Estimates for ideal, clean interfaces

Zn(0001)/Ti-terminated Ti2GaC(0001) by ML-estimated r2SCAN+rVV10 (remark: this method has passed no lab check, and failed one on pairs that react) => separation work 3.52 J m⁻²